Surrogate-model predictions

Q: What does estimated r2SCAN give for the -3 state of Fe_Sc–V_Sc pair in Sc2O3 (Ia-3) (bixbyite)?
A: The migration enthalpy is 2.28 eV.

Q: What does ML-estimated HSE06 give for a single N interstitial and Ag occupying one C site side by side in diamond?
A: The binding energy of the pair in charge state +1 is 3.47 eV.